Approximate values: calculated results with some random noise added.

Turning to the K0.5Ag0.5Ta0.75Nb0.25O3–BaxPb1−xTiO3 (x = 0.5) heterointerface, (001) orientation, at the in-plane lattice constant of SrTiO3, the approximate dielectric-dependent hybrid with spin–orbit coupling barrier height for holes going from K0.5Ag0.5Ta0.75Nb0.25O3 to Ba0.5Pb0.5TiO3 amounts to -0.78 eV.
We consider Hf on Ge's site next to interstitial H in α-quartz GeO2 (P3121) (remark: the host may rearrange around Hf_Ge–H_i(-1)), for which the approximate HSE06 (1+/1-) thermodynamic transition level above the valence band edge is about 4.65 eV.
What does approximate HSE06 give for the pairing energy (neutral defects, positive = bound) of Cl on O's site next to a vacancy of Cu in Cu2O (Pn-3m) (remark: the host may rearrange around v_Cu(0))? 3.05 eV.
[approximate HSE06] The pairing energy (neutral defects, positive = bound) for a P-on-N substitution next to a Mn-on-Ga substitution (P_{N}–Mn_{Ga}) in wurtzite gallium nitride (P63mc, hexagonal) is about 0.43 eV.
Modelling a S monovacancy next to a S monovacancy (V_{S}–V_{S}) in zinc-blende ZnS with approximate r2SCAN, one finds that the pairing energy ((V_{S}-V_{S})[0] from V_{S}[0] + V_{S}[0], positive = bound) is 0.08 eV.
